Machine-learning estimates, not calculations

formula  functional  remark  work of separation [J/m2]
hexagonal Mo₂GaC(0001)/tetragonal CuBSe₂(110) interface  ML-predicted r2SCAN+rVV10  this method failed a lab check: work of separation  2.96
CsCl-type TbZn(100)/A15 Nb₃Au(100) interface  ML-predicted r2SCAN+rVV10  -  3.6
Si-terminated V₃Si(111) with a Cu(001) overlayer  ML-predicted r2SCAN+rVV10  this method has passed no lab check, and failed one on pairs that react  3.33
P63/mmc Tl(0001) on I4/mcm SrS2(001)  ML-predicted r2SCAN+rVV10  this method failed a lab check: work of separation  0.41
tetragonal MnIr(112)/rhombohedral TlSbTe₂(11-20) interface  ML-predicted r2SCAN+rVV10  this method failed a lab check: work of separation  1.96
orthorhombic CoB(210)/fcc Co(100) interface  ML-predicted r2SCAN+rVV10  -  4.18
Pnma TiSi(210) on Pm-3m HoRh(110)  ML-predicted r2SCAN+rVV10  -  2.77
orthorhombic TlF(001)/rhombohedral CsICl₂(11-20) interface  ML-predicted r2SCAN+rVV10  -  0.26
Pnma Cr3C2(100) on Pm-3m NdCd(110)  ML-predicted r2SCAN+rVV10  -  3.29
cubic Ni₃Ge(110)/xenotime TbPO₄(110) interface  ML-predicted r2SCAN+rVV10  this method failed a lab check: work of separation  1.35
Al(001) on ZnTiO3(10−14) (ilmenite structure)  ML-predicted r2SCAN+rVV10  this method failed a lab check: a work of adhesion's change between two substrates  1.42
tetragonal Nb₅Si₃(101)/perovskite Ti₃AlC(111) interface  ML-predicted r2SCAN+rVV10  -  4.51
bcc W(100)/α-V₃S(100) interface  ML-predicted r2SCAN+rVV10  -  5.3
C15 ZrW₂(100)/rhombohedral La₄Ti₃O₁₂(10-14) interface  ML-predicted r2SCAN+rVV10  this method failed a lab check: work of separation  2.13
tetragonal Ba₂Nb₅O₉(001)/hexagonal WC(10-10) interface  ML-predicted r2SCAN+rVV10  -  3.09
C49 ZrSi₂(021)/tetragonal KN₃(112) interface  ML-predicted r2SCAN+rVV10  this method failed a lab check: work of separation  0.43
Pb(001) on Al2O3(0001) (corundum structure)  ML-predicted r2SCAN+rVV10  this method failed a lab check: a work of adhesion's change between two substrates  0.55
tetragonal Sr₂TiO₄(001)/orthorhombic PtGeSe(100) interface  ML-predicted r2SCAN+rVV10  -  0.84
cubic ScS(100)/bcc V(100) interface  ML-predicted r2SCAN+rVV10  -  2.16
fcc Ni(110)/rock-salt LaBi(100) interface  ML-predicted r2SCAN+rVV10  -  2.56
fcc Cu(110)/h-YInO₃(10-10) interface  ML-predicted r2SCAN+rVV10  this method failed a lab check: work of separation  1.49
C49-structured TiSi₂(111) with a Mo(110) overlayer  ML-predicted r2SCAN+rVV10  this method has passed no lab check, and failed one on pairs that react  4.24
bcc W(100)/h-YInO₃(10-10) interface  ML-predicted r2SCAN+rVV10  this method failed a lab check: work of separation  2.97
hexagonal Ti(0001)/tetragonal MgF₂(110) interface  ML-predicted r2SCAN+rVV10  this method failed a lab check: work of separation  1.1